Machine-learning estimates, not calculations

compound & symmetry & case & functional & result \\
\hline
beta-Si3N4 & - & first-neighbour pair formed by the V_Si defect and a single Ca atom replacing Si & ML-estimated HSE06 & binding energy for E_F pinned at the conduction band's bottom -2.02 eV \\
wurtzite GaN & - & complex of an Ag atom occupying a Ga site and interstitial O & surrogate HSE06 & complex binding energy, Ag_Ga(0) + O_i(+1) → Ag_Ga–O_i(+1) 0.85 eV \\
MgO & - & -2 state of S in interstitial configuration, rock-salt & ML-estimated r2SCAN & migration enthalpy 1.66 eV \\
alpha-quartz GeO2 & P3121 & Si on Ge's site next to interstitial Cr & ML-HSE06 & binding energy (positive if they attract) (Si_Ge(0) + Cr_i(+2) → Si_Ge–Cr_i(+2)) 0.09 eV \\
zinc-blende InP & - & Ti_In substitution next to substitutional Zn on the In sublattice & estimated HSE06 & binding energy of the neutral pair 1.33 eV \\
m-ZrO2 & - & B_Zr-N_O pair & ML-predicted HSE06 & pair binding energy (B_Zr(+1) + N_O(+5) → B_Zr–N_O(+6)) 3.64 eV \\
HfSiO4 & I41/amd & W interstitial, q = +3, zircon-type & surrogate r2SCAN & migration enthalpy 1.11 eV \\
Al2O3 & C2/m & Au migration by the interstitial mechanism, θ-phase, charge +3 & ML-predicted r2SCAN & diffusion barrier 1.17 eV \\
Si & Fd-3m & +3 state of the interstitial Ga atom, diamond-cubic & ML-estimated HSE06 & diffusion barrier 0.95 eV \\
CdTe & F-43m & Ru migration by the interstitial mechanism, zinc-blende, charge +1 & surrogate r2SCAN & activation energy for migration 0.66 eV \\
Cu2O & Pn-3m & carbon on the copper site next to sodium replacing a copper atom & surrogate HSE06 & binding energy (positive if they attract) (Fermi level at mid-gap) 0.55 eV \\
sinoite (Si2N2O) & - & Mo on Si's site next to Sc on Si's site & ML-estimated HSE06 & energy released by the reaction Mo_Si(+1) + Sc_Si(-1) → Mo_Si–Sc_Si(0) 0.95 eV \\